According to ML-r2SCAN+rVV10, a-ZnO–SiO2–Ga2O3 (51.1 mol% ZnO, 37.8 mol% SiO2, 11.1 mol% Ga2O3) (remark: a learned potential made the glass) has a ΔE_form of -2.23 eV/atom.
According to ML-r2SCAN+rVV10, a-In2O3-Ga2O3-ZnO (molar ratio 37.4:36.5:26.1) (remark: a learned potential made the glass) has a ΔE_form of -1.84 eV/atom.
At the ML-r²SCAN level, amorphous Zr66Co24B10 (remark: a learned potential made the glass) shows a ΔE_form of -0.10 eV/atom.
According to ML-r²SCAN, Mn66La15B19 metallic glass (at.%) (remark: a learned potential made the glass) has a ΔE_form of 0.11 eV/atom.
At the ML-r2SCAN+rVV10 level, a-Y51Ga29S20 (at.%) (remark: a learned potential made the glass) shows a ΔE_form of -1.04 eV/atom.
According to ML-r²SCAN, Ni69Ta9Ge22 metallic glass (at.%) (remark: a learned potential made the glass) has a ΔE_form of -0.19 eV/atom.
At the ML-r2SCAN+rVV10 level, amorphous Ti74Y26 oxide (remark: a learned potential made the glass) shows a ΔE_form of -3.49 eV/atom.
At the ML-r2SCAN+rVV10 level, a-La0.46Hf0.42Sr0.12ON0.43 (remark: a learned potential made the glass) shows a ΔE_form of -3.01 eV/atom.
At the ML-r2SCAN+rVV10 level, a-SiO2–Na2O–WO3–ZnO (57.1 mol% SiO2, 14.3 mol% Na2O, 17.1 mol% WO3, 11.4 mol% ZnO) (remark: a learned potential made the glass) shows a ΔE_form of -2.60 eV/atom.
According to ML-r2SCAN+rVV10, a-La7Sb21Te35S37 (at.%) (remark: a learned potential made the glass) has a ΔE_form of -0.25 eV/atom.
At the ML-r2SCAN+rVV10 level, a-La2O3–SiO2–Al2O3 (66.4 mol% La2O3, 23 mol% SiO2, 10.6 mol% Al2O3) (remark: a learned potential made the glass) shows a ΔE_form of -3.60 eV/atom.
At the ML-r2SCAN+rVV10 level, a-TiO2–La2O3–Y2O3 (59.2 mol% TiO2, 23.9 mol% La2O3, 16.9 mol% Y2O3) (remark: a learned potential made the glass) shows a ΔE_form of -3.66 eV/atom.